# Properties predicted by machine learning for known or invented materials

ML-r2SCAN predicts that Ge2 Sc5 Sn1 (I4/mcm, tetragonal) has an estimated band gap of 0.00 eV.

ML-r2SCAN predicts that Ba6 La3 O20 Os3 Ti4 (R3, rhombohedral) has a plasma frequency of 1.07 eV.